RbLi₃FeC₆O₁₂ (C2/c, no. 15) by ML-r2SCAN+U -> zero point energy 107 meV/atom